Properties predicted by machine learning:

At the ML-r2SCAN meta-GGA level, Mn₆RhCo₂ [Immm] shows a predicted E_g of 0.00 eV.
According to ML-r2SCAN meta-GGA, Ca4Fe2Si5 [Ibam] has a predicted E_g of 0.00 eV.